N15H10Br2O2 [P-1] by ML-r2SCAN+rVV10 shifted to the HSE06 gap => onset of direct absorption at 1 per μm 2.24 eV
uranium manganese germanide (UMn2Ge2) [I4mm] by ML-r²SCAN => vibrational free energy (200 K) 1.9 meV/atom
lithium vanadium tungsten oxide (LiVWO6) [Pnma] by ML-DD-r2SCANH with spin-orbit coupling => excess of the least direct gap over the band gap by DD-r2SCANH 0.029 eV
LuAl3S2Cl4O2 [P1] by ML-r2SCAN+rVV10 shifted to the HSE06 gap => estimated onset above band gap 0.207 eV